Surrogate-model predictions

{"compound": "Fm-3m Pd(100) on Pnma NiGe(001)", "method": "ML-r²SCAN+rVV10", "work of separation per unit area [J/m2]": 3.6}